Estimates, from a fitted model

ML-estimated thermal conductivity [W/(cm K)]:
Cu3NbS3.72Se0.28, 0.0325
Y2Zr4Sn2P4O25, 0.0297
OMgBi, 0.112
K3Nb9Co2O26, 0.0197
Ag0.94Cu0.06GaSe2, 0.0093
P-3m1 ZrS0.6Se1.4, 0.054
Ba0.5La0.001F2.5, 0.0112
Ca3Fe2F12, 0.0333
R-3 WGeO3, 0.070
Cs2GeO6Te, 0.0183
F-43m Ga0.1In0.9P, 0.168
AgGa2, 0.60
NaAuO2, 0.051
P-1 ScVH2O5, 0.0305
LiBiSe2, 0.0081
TaZn2Sb2, 0.077